These calculated values have been blurred a little, so none is exact

Within approximate HSE06, Cl on O's site next to interstitial O in monoclinic ZrO2 (P21/c) (remark: Cl_O–O_i(+3) has rearranged away from the named sites) is found to have an E_bind for (Cl_O-Oᵢ)³⁺ formed from Cl_O⁺ + Oᵢ²⁺ (positive = bound) of 0.4 eV. P on Si's site next to Si on Hf's site in HfSiO4 (I41/amd) was studied in approximate HSE06, where its E_bind for neutral defects (positive = bound) equals 2.77 eV. O in an interstitial position next to O in an interstitial position in 4H-SiC (P6₃mc) was studied in approximate HSE06 (remark: O_i–O_i(+2) can rearrange into a lower defect), where its (2+/0) level relative to the valence band maximum equals 0.47 eV. Br diffusing interstitially in GaAs (q = -1) was studied in approximate HSE06, where its Em (3D) equals 0.87 eV. Within approximate r²SCAN, Al diffusing interstitially in Sc₂O₃ (Ia3̄) (bixbyite, q = +3) is found to have an Em (3D) of 1.94 eV. Within approximate HSE06, O substituting for Se next to a missing W atom in 2H-WSe₂ (P6₃/mmc) is found to have a (0/-) level relative to the valence band maximum of 0.13 eV. C diffusing interstitially in YOF (R3̄m) (rhombohedral, q = -2) was studied in approximate r²SCAN (remark: At the highest saddle the closed shell isn't the lowest electronic state), where its migration energy in the (0 0 1) plane equals 2.67 eV. Within approximate HSE06, Si substituting for Hf next to a missing O atom in ferroelectric orthorhombic HfO₂ is found to have a (2+/+) level relative to the valence band maximum of 4.3 eV.